Estimates for ideal, clean interfaces

Fm-3m ThGe(100) on C2/m CoGe(001) by surrogate r2SCAN+rVV10 → work of separation 2.93 J/m²
Yb(111)/MoP(10-11) by surrogate r2SCAN+rVV10 → work of separation 2.66 J/m²
Nb5Te4(110)/InAs(110) by surrogate r2SCAN+rVV10 (remark: this method failed a lab check: work of separation) → work of separation 0.49 J/m²
Ir(001) on AlF3(10−10) (rhombohedral trifluoride structure) by surrogate r2SCAN+rVV10 (remark: this method failed a lab check: a work of adhesion's change between two substrates) → work of separation 0.28 J/m²
CuGaO2(01-12)/AgCoO2(10-10) by surrogate r2SCAN+rVV10 → work of separation 1.31 J/m²
P63/mmc Ti3SiC2(0001) on P4/mcc NbTe4(111) by surrogate r2SCAN+rVV10 → work of separation 3.01 J/m²
K2PtS2(001)/CdSnAs2(110) by surrogate r2SCAN+rVV10 → work of separation 0.28 J/m²
BaSrTi2O6(110) [perovskite (100)]/Ba2MgWO6(100) by surrogate r2SCAN+rVV10 → work of separation 2.94 J/m²
Cu3VS4(100)/LaN(100) by surrogate r2SCAN+rVV10 → work of separation 1.44 J/m²
Nb2GaC(10-10)/PbTe(100) by surrogate r2SCAN+rVV10 (remark: this method failed a lab check: work of separation) → work of separation 0.91 J/m²
Ibam Ba2ZnBi2(110) on I222 Ag2BaSnS4(010) by surrogate r2SCAN+rVV10 → work of separation 0.6 J/m²
LiPd(10-11)/B6O(0001) by surrogate r2SCAN+rVV10 (remark: this method failed a lab check: work of separation) → work of separation 3.25 J/m²